orthorhombic BaMg4Co [Pmma, No. 51] | ML-r2SCAN | unscreened Drude plasma energy 2.86 eV